At the ML-r2SCAN meta-GGA level, orthorhombic RuTbGe [#62] shows a ρ(300 K) of 81 μΩ·cm.

At the ML-r2SCAN+rVV10 with HSE06 band edges level, I4/mmm Mn2Au(001) on I41/amd TaBO4(110) (remark: this method failed a lab check) shows an E<sub>c</sub> − E<sub>F</sub> at the interface of 0.91 eV.

At the ML-r2SCAN meta-GGA level, Bi24AuSb7S48 [P1] (at 300 K) shows an isotopically pure κ<sub>ph</sub> of 0.56 W/(m·K).

According to ML-DFT-LDA, the (10-12) surface of TiZr2C3 [P-3m1] has a work function of 4.43 eV.

At the ML-r2SCAN meta-GGA level, orthorhombic Ga<sub>2</sub>MnMg<sub>6</sub> [#44] shows a bulk modulus B<sub>0</sub> of 48.6 GPa.

At the ML-r2SCAN+rVV10 level, MoSi2O7 [P21] shows a predicted bandgap of 3.00 eV.

According to an ML model of the study of adsorption in HSE06+D4 (starting from r2SCAN+rVV10's structures), a trigonal Au<sub>2</sub>Th<sub>2</sub>NaGe<sub>2</sub>N<sub>2</sub>(0001) slab [#164] has a S adsorption energy (HSE06+D4) of -1.04 eV.

According to ML-HSE06 hybrid DFT, triclinic C<sub>28</sub>H<sub>29</sub>ClO<sub>5</sub> [#1] has a predicted bandgap of 4.08 eV.

According to ML-r2SCAN+rVV10, ZrTe<sub>3</sub>(001)/TiSb<sub>2</sub>(112) (remark: this method failed a lab check) has a work of separation W<sub>sep</sub> of 0.63 J m⁻².

At the ML-r2SCAN+rVV10 level, a neutral Se vacancy in Tl2SnSe4 [C2/m] (Se-rich) shows a defect formation enthalpy ΔH<sub>f</sub> of 0.91 eV.

At the ML-HSE06 hybrid DFT level, HgAl2Ga2As4S [R3m] shows a predicted bandgap of 1.52 eV.

According to ML-r2SCAN meta-GGA, Sr3Al3Sn [Cmcm] has an enthalpy of formation of -0.41 eV atom⁻¹.

According to ML-r2SCAN meta-GGA, H in hcp Co at 500 K has a ΔG<sub>seg</sub> at grain boundaries of -0.18 eV.

At the ML-r2SCAN meta-GGA level, cubic zinc fluorogermanate (ZnGeF<sub>6</sub>) [#225] shows a CBM effective mass of 0.49 m_e.

At the ML-r2SCAN+rVV10 level, rhombohedral Ba<sub>2</sub>PoS [#166] shows a CBM effective mass of 0.42 m_e.

According to ML-DD-RSH-CAM, a N-site vacancy in rhombohedral ordered Ga<sub>0.25</sub>Al<sub>0.75</sub>N [#160] (remark: further charges may be stable) has a trap level E<sub>t</sub> − E<sub>v</sub> (+/0) of 4.52 eV.